According to ML-r2SCAN, BaFeAlGa2 [Amm2] has an E_form of -0.3 eV atom⁻¹.
According to ML-r2SCAN, intermetallic Y5Al4FeAg5 [No. 12] has an E_form of -0.3 eV atom⁻¹.
According to ML-r2SCAN, intermetallic Co6Ir [No. 44] has an E_form of 0.0 eV atom⁻¹.
According to ML-r²SCAN+rVV10, K3U3Rh2Se12 [C2/c] has an E_form of -1.2 eV atom⁻¹.
At the ML-r²SCAN+rVV10 level, Cs2BH4 [No. 11] shows an E_form of -0.3 eV atom⁻¹.
At the ML-r2SCAN level, CrGeNbO5 [No. 61] shows an E_form of -2.3 eV atom⁻¹.
At the ML-r2SCAN level, intermetallic Nd2Ag2Sn [No. 15] shows an E_form of -0.5 eV atom⁻¹.
At the ML-r2SCAN level, La2Pt2O7 [P-4m2] shows an E_form of -2.0 eV atom⁻¹.